{"formula": "La2O2S homobilayer", "xc": "ML-r2SCAN+rVV10", "remark": "this method failed a lab check", "work of separation [J/m²]": 0.37}
{"formula": "(001) Bi8P2Y surface", "sg": "No. 12", "xc": "ML-BEEF-vdW, on RPBE's structures", "adsorption energy of O by BEEF-vdW [eV]": 0.3}
{"formula": "Ba2O10Pt2Sc3Y", "sg": "No. 1", "xc": "ML-DFT-HSE06", "predicted band gap [eV]": 3.5}
{"formula": "GaPt4Si", "sg": "No. 123", "xc": "ML-DFT-r2SCAN", "shear modulus [GPa]": 69}
{"formula": "Fm-3m SrTe(100) on I-42m Cu2ZnGeSe4(001)", "xc": "ML-r2SCAN+rVV10", "remark": "this method failed a lab check", "work of separation [J/m²]": 0.6}
{"formula": "a-Al2O3 with a crystalline V3WN4 metal gate", "xc": "ML-DFT-r2SCAN", "remark": "a learned potential made the glass; this method failed a lab check", "effective work function [eV]": 3.7}
{"formula": "Al3Ca3Ge2NbO14", "sg": "No. 150", "case": "migration of the Ca vacancy, ion charge: 2, path: the easiest", "xc": "ML-HSE06 on a learned potential's paths", "migration barrier [eV]": 1.7}
{"formula": "Al2GaInTe6", "sg": "No. 2", "case": "T = 300 K", "xc": "ML-DFT-r2SCAN", "isotopically pure lattice thermal conductivity [W/(m K)]": 1.5}
{"formula": "a-HfSiO4 with an AuCu metal gate", "xc": "ML-DFT-r2SCAN", "remark": "a learned potential made the glass", "unrelaxed work of separation [J/m²]": 0.5}
{"formula": "Al0.6875In0.3125P–Ga0.9375In0.0625As heterointerface, coherently strained to (001)-oriented GaAs", "xc": "ML-HSE06+SOC", "remark": "this method failed a lab check", "electron barrier from the first layer into the second [eV]": -0.1}
{"formula": "(102) CoLa2Sn4 surface", "sg": "No. 38", "xc": "ML-DFT-r2SCAN", "work function [eV]": 3.7}
{"formula": "Mn4Cu4SbAs3", "sg": "P-43m", "xc": "ML-DFT-r2SCAN", "predicted band gap [eV]": 0.0}
{"formula": "InP0.4375As0.5625–In0.375Al0.625As0.25Sb0.75 heterointerface, coherently strained to (001)-oriented InP", "xc": "ML-HSE06+SOC", "remark": "this method failed a lab check", "electron barrier from the first layer into the second [eV]": 0.9}
{"formula": "Ca2Ag2ZrS5", "sg": "C2/m", "xc": "ML-DFT-r2SCAN", "hole mass [m_e]": 0.6}
{"formula": "Mg9Cu3Ni4Br8Cl24", "sg": "Pm", "case": "at 300 K", "xc": "ML-r2SCAN+U", "isotopically pure lattice thermal conductivity [W/(m K)]": 1.3}
{"formula": "Al0.3125In0.6875P–GaP heterointerface, coherently strained to (001)-oriented InP", "xc": "ML-HSE06+SOC", "remark": "this method failed a lab check", "electron barrier from the first layer into the second [eV]": -0.4}
{"formula": "CaGa2B2O7", "sg": "Cmcm", "case": "(100) surface, from the bulk band edges", "xc": "ML-DFT-r2SCAN", "ionization potential [eV]": 7.2}
{"formula": "RbScS2", "sg": "R-3m", "xc": "ML-DFT-r2SCAN", "hole mass [m_e]": 0.7}
{"formula": "KTaO3/KTa0.25Nb0.75O3 on PrScO3(001)", "xc": "an ML model of a dielectric-dependent hybrid+SOC", "remark": "this method failed a lab check", "electron barrier from the first layer into the second [eV]": -0.6}
{"formula": "hafnium oxide", "sg": "No. 14", "case": "Au dopant on a Hf site", "xc": "ML-DFT-HSE06", "remark": "further charges may be stable", "transition level above valence band (0/-1) [eV]": 1.6}
{"formula": "Cu3HoS3", "sg": "No. 148", "xc": "ML-DFT-HSE06", "electronic permittivity": 7.4}
{"formula": "CsAuSe2", "sg": "P4/mbm", "case": "Au vacancy", "xc": "ML-DFT-HSE06", "remark": "further charges may be stable", "transition level above valence band (0/-1) [eV]": 1.0}
{"formula": "amorphous titanium silicon boron oxynitride (Ti0.77Si0.15B0.08O0.822N0.759)", "xc": "ML-r2SCAN with HSE06's shift", "remark": "a learned potential made the glass; this method failed a lab check", "predicted Tauc gap [eV]": 3.0}
{"formula": "amorphous silicon-nitrogen-hydrogen (56 at.% Si, 29 at.% N and 15 at.% H, ρ = 2.178 g/cm³)", "xc": "ML-r2SCAN+rVV10", "remark": "a learned potential made the glass", "Young's modulus [GPa]": 107}
{"formula": "Zn0.4375Cd0.5625Se/In0.125Al0.8125Ga0.0625As0.5625Sb0.4375 on In0.5Al0.5As(001)", "xc": "ML-HSE06+SOC", "remark": "this method failed a lab check", "hole barrier from the first layer into the second [eV]": -1.0}
{"formula": "CaZr0.25Sn0.75O3/AgNbO3 on SrHf0.25Ti0.75O3(001)", "xc": "an ML model of a dielectric-dependent hybrid+SOC", "remark": "this method failed a lab check", "hole barrier from the first layer into the second [eV]": -1.6}
{"formula": "Sr3Ga2", "sg": "C2/c", "case": "(201) surface", "xc": "an ML model of the study of adsorption in HSE06 (starting from r2SCAN's structures)", "adsorption energy of OH by HSE06 [eV]": -2.2}
{"formula": "HLaMoO4", "sg": "No. 12", "xc": "ML-DFT-r2SCAN", "remark": "without LO-TO splitting", "highest zone-center phonon [cm-1]": 2815}
{"formula": "CaZrN2", "sg": "Pbca", "xc": "ML-DFT-HSE06", "electronic permittivity": 6.4}
{"formula": "ZrPdAg", "sg": "C2", "case": "neutral Ag vacancy, Ag-rich", "xc": "ML-DFT-r2SCAN", "formation energy [eV]": 1.3}
{"formula": "GePoSe", "sg": "No. 29", "xc": "ML-DFT-r2SCAN", "remark": "without LO-TO splitting", "highest zone-center phonon [cm-1]": 234}
{"formula": "amorphous As29Se71", "xc": "an ML model of a learned potential", "density [g/cm³]": 4.2}